ML-r2SCAN+rVV10 predicts that BaKAsS<sub>4</sub> (P2<sub>1</sub>/m) (at T = 300 K) has a 90% thermal conductivity accumulation frequency of 115 cm⁻¹.
ML-r²SCAN gives FeBSe<sub>3</sub> (P-1) (at T = 300 K) a 90% thermal conductivity accumulation frequency of 97 cm⁻¹.
ML-r²SCAN predicts that Ca3Fe3Si4C4Se6O20 (P21) (at 300 K) has a 90% thermal conductivity accumulation frequency of 143 cm⁻¹.
ML-r2SCAN+rVV10 predicts that PbMoI<sub>6</sub> (P-31c) (at T = 300 K) has a 90% thermal conductivity accumulation frequency of 56.6 cm⁻¹.
ML-r2SCAN+rVV10 predicts that SnThAt<sub>6</sub> (P-31c) (at T = 300 K) has a 90% thermal conductivity accumulation frequency of 69.4 cm⁻¹.
ML-r2SCAN+rVV10 gives MoWTe<sub>2</sub>S<sub>2</sub> (Pmma) (at T = 300 K) a 90% thermal conductivity accumulation frequency of 114 cm⁻¹.
ML-r2SCAN+U+rVV10 gives RbNiBr<sub>3</sub> (rubidium nickel tribromide) (P6<sub>3</sub>/mmc) (at T = 300 K) a 90% thermal conductivity accumulation frequency of 149 cm⁻¹.
ML-r²SCAN predicts that PuAl<sub>2</sub>Ga<sub>3</sub>La<sub>3</sub>O<sub>14</sub> (P2<sub>1</sub>/c) (at T = 300 K) has a 90% thermal conductivity accumulation frequency of 222 cm⁻¹.
ML-r²SCAN predicts that monoclinic TlCdS2Br (C2) (at T = 300 K) has a 90% thermal conductivity accumulation frequency of 92 cm⁻¹.
ML-r²SCAN predicts that Sr5V2Ga2Sb2O18 (Pc) (at 300 K) has a 90% thermal conductivity accumulation frequency of 322 cm⁻¹.
ML-r²SCAN predicts that Mg<sub>3</sub>SrSi<sub>2</sub> (Pmc2<sub>1</sub>) (at T = 300 K) has a 90% thermal conductivity accumulation frequency of 170 cm⁻¹.
ML-r²SCAN gives SnSrSi<sub>2</sub>O<sub>6</sub> (Cmcm) (at T = 300 K) a 90% thermal conductivity accumulation frequency of 320 cm⁻¹.
ML-r²SCAN predicts that Cu<sub>2</sub>SrBaO<sub>4</sub> (Amm2) (at T = 300 K) has a 90% thermal conductivity accumulation frequency of 235 cm⁻¹.
ML-r²SCAN predicts that C<sub>6</sub>H<sub>16</sub>CoN<sub>10</sub>O<sub>8</sub> (P-1) (at T = 300 K) has a 90% thermal conductivity accumulation frequency of 190 cm⁻¹.
ML-r²SCAN predicts that ScCsB<sub>2</sub>O<sub>5</sub> (C2) (at T = 300 K) has a 90% thermal conductivity accumulation frequency of 380 cm⁻¹.
ML-r²SCAN predicts that Sc<sub>3</sub>Y<sub>4</sub>LaS<sub>8</sub>O<sub>4</sub> (P2) (at T = 300 K) has a 90% thermal conductivity accumulation frequency of 249 cm⁻¹.
ML-r2SCAN+U gives Tl3MnFe2O8 (R-3m) (at 300 K) a 90% thermal conductivity accumulation frequency of 342 cm⁻¹.
ML-r²SCAN predicts that InAsO4 (I41/amd) (at 300 K) has a 90% thermal conductivity accumulation frequency of 194 cm⁻¹.
ML-r2SCAN+rVV10 gives SiSnGePbS<sub>6</sub> (P3) (at T = 300 K) a 90% thermal conductivity accumulation frequency of 102 cm⁻¹.
ML-r2SCAN+U predicts that RhCoAgF<sub>6</sub> (P312) (at T = 300 K) has a 90% thermal conductivity accumulation frequency of 162 cm⁻¹.
ML-r²SCAN predicts that HgGa<sub>4</sub>As<sub>2</sub>O<sub>12</sub> (Pna2<sub>1</sub>) (at T = 300 K) has a 90% thermal conductivity accumulation frequency of 240 cm⁻¹.
ML-r²SCAN predicts that Sr8Se7S (F-43m) (at 300 K) has a 90% thermal conductivity accumulation frequency of 89 cm⁻¹.
ML-r2SCAN+U gives Cd<sub>3</sub>V<sub>2</sub>O<sub>8</sub> (cadmium orthovanadate) (R-3m) (at T = 300 K) a 90% thermal conductivity accumulation frequency of 232 cm⁻¹.
ML-r²SCAN predicts that Pr2Hf4O11 (C2/c) (at 300 K) has a 90% thermal conductivity accumulation frequency of 154 cm⁻¹.
ML-r²SCAN predicts that BeGeNP (Cc) (at 300 K) has a 90% thermal conductivity accumulation frequency of 190 cm⁻¹.
ML-r2SCAN+rVV10 gives Ba3Te2Se (P-3m1) (at 300 K) a 90% thermal conductivity accumulation frequency of 85 cm⁻¹.
ML-r2SCAN+rVV10 predicts that Cu<sub>2</sub>Rb<sub>2</sub>TeS (P-31m) (at T = 300 K) has a 90% thermal conductivity accumulation frequency of 75 cm⁻¹.
ML-r²SCAN gives InLiSeS (I2<sub>1</sub>2<sub>1</sub>2<sub>1</sub>) (at T = 300 K) a 90% thermal conductivity accumulation frequency of 71.4 cm⁻¹.
ML-r²SCAN gives Zn<sub>6</sub>Ca<sub>3</sub>B<sub>4</sub>H<sub>2</sub>O<sub>18</sub> (P4/m) (at T = 300 K) a 90% thermal conductivity accumulation frequency of 145 cm⁻¹.
ML-r2SCAN+rVV10 predicts that Sr3YInS6 (R-3c) (at 300 K) has a 90% thermal conductivity accumulation frequency of 140 cm⁻¹.
ML-r²SCAN gives ZrK<sub>2</sub>Si<sub>2</sub>O<sub>7</sub> (C2/c) (at T = 300 K) a 90% thermal conductivity accumulation frequency of 343 cm⁻¹.